Formula & Symmetry & Case & Functional & Remark & Result \\
\hline
Cu4SbAs7Se3O21 & Cmc21 & - & ML-r2SCAN & - & high-frequency dielectric constant ε$_{∞}$ (r2SCAN) 4.06 \\
ScAl$_{2}$N$_{3}$ & Amm2, orthorhombic & neutral V$_\text{N}$, N-rich regime & ML-r2SCAN & - & ΔE$_{f}$ 4.41 eV \\
Mg$_{3}$TeSe$_{2}$ & Cmc2$_{1}$, orthorhombic & - & ML-r2SCAN & without LO-TO splitting & top zone-centre optical mode 300 cm⁻¹ \\
molybdenum (Mo) & Pm-3n, cubic & dilute-limit Co incorporation & ML-r2SCAN & - & heat of solution with respect to the pure elemental solute 0.56 eV \\
LiLaTi$_{2}$S$_{6}$ & R3, rhombohedral & temperature: 300 & ML-r2SCAN & - & average lattice thermal conductivity κ$_{L}$ at 300 K without isotope scattering (Boltzmann transport equation, r2SCAN) 1.53 W/(m K) \\
Rb2BiScTe4 & P2/m & - & ML-r2SCAN & - & high-frequency dielectric constant ε$_{∞}$ (r2SCAN) 8.3 \\
Ru$_{2}$IrO$_{7}$ & Pnna, orthorhombic & (001) slab & ML-r²SCAN+rVV10 & - & vacuum work function 6.55 eV \\
Fm-3m SrSe(100) on P213 FeSi(110), fit 2 & - & - & ML-r²SCAN+rVV10 with HSE06 band edges & - & ΔE$_{v}$ (film relative to the substrate) -1.00 eV \\
MnIn$_{2}$SeS$_{3}$ & P-1, triclinic & - & ML-r²SCAN and r²SCAN+rVV10 & - & clamped-ion dielectric permittivity ε(∞) 6.16 \\
MgIn2SnAs4 & I-42m & - & ML-r²SCAN+rVV10 & - & average lattice thermal conductivity κ$_{L}$ at 300 K without isotope scattering (Boltzmann transport equation, r2SCAN) 13.2 W/(m K) \\
cadmium diarsenide (CdAs$_{2}$) & I4$_{1}$22, tetragonal & (411) slab & ML-r²SCAN+rVV10 & - & specific surface energy 0.71 J/m2 \\
SrSnGe & Pnma, orthorhombic & (101) slab & ML-r2SCAN & - & vacuum work function 3.13 eV \\
zinc metatitanate (ZnTiO$_{3}$) & R3c, rhombohedral & - & ML-r²SCANh & - & low-frequency dielectric constant 33.3 \\
CaAuGaO4 & P212121 & (001) surface & ML-r2SCAN & - & specific surface energy 1.11 J/m2 \\
Nb$_{2}$Ni & I4/mcm, tetragonal & - & ML-r2SCAN & - & modulus of rigidity (G) 75 GPa \\
amorphous iron-cobalt-zinc-boron (66 at.% Fe, 24 at.% Co, 4 at.% Zn and 6 at.% B) & - & - & ML-r2SCAN & a learned potential made the glass & density 7.83 g/cm^3 \\
FeZrNi$_{2}$Al$_{2}$ & P-3m1, trigonal & - & ML-r2SCAN & - & enthalpy of formation -0.46 eV per atom \\
interface between dicalcium nitride and β-Ga$_{2}$O$_{3}$(010) & - & - & ML-r²SCAN with HSE06 band edges & this method failed a lab check & n-type Schottky barrier height 0.21 eV \\
amorphous niobium-germanium-selenium (15 at.% Nb, 38 at.% Ge and 47 at.% Se) & - & - & ML-r²SCAN+rVV10 & a learned potential made the glass & density 4.92 g/cm^3 \\
Sr$_{3}$EuTiO$_{6}$ & R-3c, rhombohedral & neutral V$_\text{Eu}$, Eu-rich regime & ML-r2SCAN & - & ΔE$_{f}$ 2.84 eV \\
GaAs$_{1-x}$Sb$_{x}$ (x = 0.9375)–In$_{0.125}$Al$_{0.3125}$Ga$_{0.5625}$As$_{0.5625}$Sb$_{0.4375}$ heterointerface, (001) orientation, at the in-plane lattice constant of In$_{0.75}$Al$_{0.25}$As & - & - & ML-HSE06 with spin–orbit coupling & this method failed a lab check & ΔE$_{v}$ (first layer relative to the second layer) 0.46 eV \\
P6$_{3}$/mmc magnesium(0001) deposited on Fm-3m strontium chloride (111) & - & - & ML-r²SCAN+rVV10 & this method failed a lab check & interface separation energy 0.25 J/m2 \\
Na2CaHf2N4 & R-3m & - & ML-r2SCAN & - & enthalpy of formation -1.34 eV per atom \\
amorphous Si$_{21.2}$Y$_{20.4}$O$_{29.2}$N$_{29.2}$ & - & - & ML-r²SCAN+rVV10 & a learned potential made the glass & energy of formation from the elements -2.45 eV per atom \\
K$_{2}$MgSiSe$_{4}$ & Pca2$_{1}$, orthorhombic & (100) slab & ML-r2SCAN & - & specific surface energy 0.28 J/m2 \\
Hf$_{6}$AlC$_{4}$ & Pnnm, orthorhombic & - & ML-r2SCAN & - & resistivity ρ at 300 K 33.8 uOhm cm \\
In$_{0.125}$Ga$_{0.875}$As$_{0.125}$Sb$_{0.875}$–gallium phosphide heterointerface, (001) orientation, at the in-plane lattice constant of ZnTe & - & - & ML-HSE06 with spin–orbit coupling & this method failed a lab check & ΔE$_{v}$ (first layer relative to the second layer) 0.50 eV \\
LiSrYSe$_{3}$ & C2/m, monoclinic & - & ML-r²SCAN+rVV10 & - & predicted band gap 1.73 eV \\
LaBi3RuO7 & I4/mmm & - & ML-r2SCAN & - & average linear thermal expansion coefficient at 300 K 9.9 ppm/K \\
P4/nmm bismuth oxychloride (001)/Fd-3m zinc thioaluminate (110) interface & - & - & ML-r²SCAN+rVV10 with HSE06 band edges & - & ΔE$_{v}$ (film relative to the substrate) -1.41 eV \\
amorphous Zr$_{12.9}$Hf$_{12.9}$La$_{9.1}$O$_{65.2}$ & - & - & ML-r²SCAN with HSE06's shift & a learned potential made the glass; this method failed a lab check & predicted E$_{g}$ (Tauc) 5.29 eV \\
K$_{3}$Sr$_{2}$PuO$_{6}$ & C2/m, monoclinic & (100) slab, from the bulk band edges & ML-r2SCAN & - & ionization energy 2.60 eV \\